Machine-learning estimates, not calculations

Compound, Space group, System, Theory, Result
wurtzite AlN, -, Ca on Al's site next to Sc on Al's site, ML-predicted HSE06, binding energy (attraction positive) for Ca_Al(+1) + Sc_Al(0) → Ca_Al–Sc_Al(+1) 0.06 eV
monoclinic ZrO2, -, Sn on the Zr sublattice next to Ca occupying one Zr site, ML-predicted HSE06, binding energy (Fermi level at mid-gap) 0.16 eV
zinc-blende GaAs, F-43m, nearest-neighbor pair of molybdenum on the gallium site and an indium atom occupying a gallium site, estimated HSE06, association energy for In_Ga(0) + Mo_Ga(+2) → In_Ga–Mo_Ga(+2) -0.01 eV
4H-carborundum, P6₃mc, indium dopant on a silicon site adjacent to a vanadium dopant on a silicon site, ML-estimated HSE, pair binding energy for In_Si¹⁻ + vanadium_Si¹⁻ -> (In_Si-vanadium_Si)²⁻ (energy released on pairing) -0.42 eV
polar orthorhombic HfO2, Pca21, Sn on Hf's site next to Y on Hf's site, ML-estimated HSE06, charge-conserving binding energy for Sn_Hf(0) + Y_Hf(-1) → Sn_Hf–Y_Hf(-1) 0.07 eV
θ-Al2O3, C2/m, nearest-neighbour configuration of substitutional Na on the Al site and the Al vacancy, ML-predicted HSE06, binding energy (positive if they attract) (Na_Al(0) + v_Al(-1) → Na_Al–v_Al(-1)) 1.66 eV